# A fitted model's guesses for possibly hypothetical materials

When the (0 1 0) face of triclinic LiZn6RuMo16O56 (P1) is calculated with ML-r²SCAN, the E_surf is 0.3 J/m^2. When the Ga0.6875In0.3125As/Al0.375Ga0.625As0.1875P0.8125 interface on a (110) GaP substrate is calculated with ML-HSE06 + SOC (remark: this method failed a lab check), the hole barrier from In0.3125Ga0.6875As into Al0.375Ga0.625As0.1875P0.8125 is 1.0 eV.